compound, symmetry, case, functional, remark, result
Li3CeNp2Se6, "C2/m, No. 12", -, ML-r2SCAN meta-GGA, -, effective mass (holes) 5.2 m₀
F-43m BP(110)/P-4m2 InAlAs2(112) [zincblende (110)], -, -, ML-r²SCAN+rVV10, this method failed a lab check, work of separation (WoS) 1.35 J/m2
ZnTaAsO6, "P2/m, No. 10", -, ML-r2SCAN meta-GGA, -, predicted E_gap 2.74 eV
Fm-3m CaF2(110)/Pbcn BiVO4(010), -, -, ML-r²SCAN+rVV10, this method failed a lab check, work of separation (WoS) 0.64 J/m2
Ba9CaAl2O28, "Cmc21, No. 36", "diffusion of interstitial calcium, ion charge: 2, path: the easiest", ML-HSE06 on a learned potential's paths, -, E_mig 0.79 eV
CaSm2PdO5, P21/m, -, ML-r2SCAN meta-GGA, -, clamped-ion dielectric permittivity ε(∞) 5.16
Mg4ZnS5, "R3m, No. 160", -, ML-r2SCAN meta-GGA, -, ε∞ (r2SCAN) 4.07
amorphous Hf31.8Ta1.3O66.9, -, -, ML-r2SCAN meta-GGA, a learned potential made the glass, ε(0) 19.4
ZnSnP2, "I-42d, No. 122", phosphorus vacancy (VP), ML-DD-RSH-CAM, further charges may be stable, E(0/-1) - E_VBM 1.00 eV
PtTe2 monolayer on a Mo(110) electrode, -, -, ML-r²SCAN+rVV10, -, unrelaxed interfacial cleavage energy 1.95 J/m2
a-Mg0.86La0.14OxNy (N/(N+O) = 0.23), -, -, ML-HSE06 hybrid DFT, a learned potential made the glass, predicted E_gap (incl. tail states) 3.02 eV
(100)-oriented NbO2F surface, "Pnma, No. 62", -, ML-r²SCAN+rVV10, -, VBM depth below vacuum 9.09 eV
film of Cd3Ta on a-SiO2, -, -, ML-r2SCAN meta-GGA, a learned potential made the glass; this method failed a lab check, eWF 3.79 eV
Na4BaF6, R-3c, -, ML-r2SCAN meta-GGA, -, ε∞ (r2SCAN) 2.02
Ba2P2O7, "Amm2, No. 38", -, ML-r2SCAN meta-GGA, -, bulk modulus 57 GPa
Y2O3, "Ia-3, No. 206", "nitrogen at the oxygen position (NO), in the growth regime where the defect forms most readily", ML-r²SCAN with HSE06 band edges, further charges may be stable, formation energy with the Fermi level at midgap 1.73 eV